Machine-learning estimates for possibly hypothetical materials (not calculations).

Compound; Space group; Theory; Intrinsic resistivity at 300 K [μΩ-cm]
Y2RuGe2; C2/m; ML-PBEsol with spin–orbit coupling; 119
Mg5Sb2; Ibam; ML-r2SCAN; 40.8